Estimates, from a fitted model

Columns: ML-estimated bandgap [eV]; ML-estimated thermal conductivity [W/(m K)]
ScAg2SbO4 [P-3m1] 2.8, 1.90
BaAl2GeSe6 2.5, 0.69
TmS0.98Se0.02F 2.9, 3.09
HfRb2PbO4 3.4, 1.25
Al2Br5HO 5.8, 1.03
CdHgGeTe4 0.9, 0.74
Cs6Ho4Cu3O12 2.1, 1.64
Pb2.5Sn0.5O4 2.5, 1.18
Bi12AsO20 3.1, 0.99
NaNb0.7Ta0.3S2 1.1, 3.74
hafnium tetrabromide 4.0, 0.90
Hg6S5Cl2 2.2, 0.52
Ta3TiO6 0.44, 5.2
Cs0.12Rb1.88Ga2P2S9 3.3, 1.14
NaGd(WO4)2 4.6, 2.93
K3BP4O13 [P-1] 7.4, 1.63